1. Ag2CoFeF7 (Imma): ML-r2SCAN+U width of the magnon spectrum 20.1 meV
2. CoCaP₂O₇ (P2₁/c): ML-r2SCAN+U width of the magnon spectrum 1.46 meV